Machine-learning estimates, not calculations

ML-estimated r2SCAN+rVV10 run on Pbam Y4C5(100) on P63/mmc Ho(0001) finished: interface separation energy = 2.22 J/m2
ML-estimated r2SCAN+rVV10 run on Sn(110) with an YZn(100) overlayer finished: interface separation energy = 2.48 J/m2
ML-estimated r2SCAN+rVV10 run on Mg₂Si(110) with a Pb(111) overlayer (remark: this method failed a lab check: work of separation) finished: interface separation energy = 1.01 J/m2
ML-estimated r2SCAN+rVV10 run on Gd₂Ti₂O₇(110) with a SiO₂(100) (P4₁2₁2) overlayer finished: interface separation energy = 2.04 J/m2
ML-estimated r2SCAN+rVV10 run on Ni₃Sn₄(001) with an YB₂(101̄1) overlayer finished: interface separation energy = 2.26 J/m2
ML-estimated r2SCAN+rVV10 run on Ba₂ZnN₂(001) with a LaSe(100) overlayer (remark: this method failed a lab check: work of separation) finished: interface separation energy = 1.8 J/m2
ML-estimated r2SCAN+rVV10 run on Pnma Ni2Si(101) on P-3m1 SrMg2Sb2(10-11) (remark: this method failed a lab check: work of separation) finished: interface separation energy = 1.45 J/m2
ML-estimated r2SCAN+rVV10 run on PtSn(101̄0) with a Hf₃Te₂(001) overlayer finished: interface separation energy = 0.48 J/m2
ML-estimated r2SCAN+rVV10 run on Fm-3m Al(100) on I4/mcm Mo2B(211) finished: interface separation energy = 3.87 J/m2
ML-estimated r2SCAN+rVV10 run on P63/mmc PdTe(10-10) on Cmcm YGe3(021) finished: interface separation energy = 1.19 J/m2
ML-estimated r2SCAN+rVV10 run on PbBrF(001) with a Ti₂O(0001) overlayer (remark: this method failed a lab check: work of separation) finished: interface separation energy = 1.57 J/m2
ML-estimated r2SCAN+rVV10 run on Cu₂SiSe₃(010) with a RuO₂(100) overlayer (remark: this method failed a lab check: work of separation) finished: interface separation energy = 1.3 J/m2
ML-estimated r2SCAN+rVV10 run on Ir(111) with a TaGe₂(101̄1) overlayer finished: interface separation energy = 3.97 J/m2
ML-estimated r2SCAN+rVV10 run on Cmcm NbB(001) on I-4 BPO4(100) (remark: this method failed a lab check: work of separation) finished: interface separation energy = 0.96 J/m2
ML-estimated r2SCAN+rVV10 run on AlGaAs₂(100) [zincblende (110)] with a ZrSi₂(021) overlayer (remark: this method failed a lab check: work of separation) finished: interface separation energy = 1.28 J/m2
ML-estimated r2SCAN+rVV10 run on TaGe₂(0001) with a Ni₃B(010) overlayer finished: interface separation energy = 4.75 J/m2
ML-estimated r2SCAN+rVV10 run on Bi₂Te₂Se(0001) with a B₁₃C₂(0001) overlayer (remark: this method failed a lab check: work of separation) finished: interface separation energy = 1.16 J/m2
ML-estimated r2SCAN+rVV10 run on Mo(110) with a MoC(112̄0) overlayer finished: interface separation energy = 5.24 J/m2
ML-estimated r2SCAN+rVV10 run on Zr₅Te₄(100) with a TiW(110) [bcc (110)] overlayer finished: interface separation energy = 1.74 J/m2
ML-estimated r2SCAN+rVV10 run on Tl(0001) on a ThO₂(110) (fluorite structure) substrate (remark: this method failed a lab check: a work of adhesion's change between two substrates) finished: work of interfacial separation per unit area = 0.63 J/m2
ML-estimated r2SCAN+rVV10 run on I4/mcm Mo5Si3(100) on Pm-3m YbPd(110) finished: interface separation energy = 2.79 J/m2
ML-estimated r2SCAN+rVV10 run on Be(0001) on a VSi₂(112̄1) (C40 structure) substrate (remark: this method has passed no lab check, and failed one on pairs that react) finished: work of interfacial separation per unit area = 2.77 J/m2
ML-estimated r2SCAN+rVV10 run on Ag(111) on a ZrC(110) (rock salt structure) substrate (remark: this method has passed no lab check, and failed one on pairs that react) finished: work of interfacial separation per unit area = 2.59 J/m2
ML-estimated r2SCAN+rVV10 run on WSi₂(001) with a LuIr₂(100) overlayer finished: interface separation energy = 4.3 J/m2
ML-estimated r2SCAN+rVV10 run on Ca(100) with a LaZn₅(101̄0) overlayer finished: interface separation energy = 1.92 J/m2
ML-estimated r2SCAN+rVV10 run on P6222 NbGe2(10-10) on P41212 Ti5Si4(001) finished: interface separation energy = 3.4 J/m2
ML-estimated r2SCAN+rVV10 run on P4/mmm TiAlN2(001) [rock salt (100)] on C2/m Ni3Sn4(100) finished: interface separation energy = 2.52 J/m2
ML-estimated r2SCAN+rVV10 run on P-62m Pd2Si(10-10) on P-3m1 SrMg2Bi2(10-11) (remark: this method failed a lab check: work of separation) finished: interface separation energy = 1.4 J/m2
ML-estimated r2SCAN+rVV10 run on P63/mmc NbSe2(0001) on Pm-3n Nb3Pt(100) finished: interface separation energy = 2.31 J/m2
ML-estimated r2SCAN+rVV10 run on SrHg(111) with a Ni₂Si(001) overlayer finished: interface separation energy = 2.26 J/m2
ML-estimated r2SCAN+rVV10 run on CaMg₂N₂(101̄1) with a Bi₂TeO₆(110) overlayer finished: interface separation energy = 1.43 J/m2
ML-estimated r2SCAN+rVV10 run on UO₂F₂(0001) with a MgF₂(110) overlayer finished: interface separation energy = 0.29 J/m2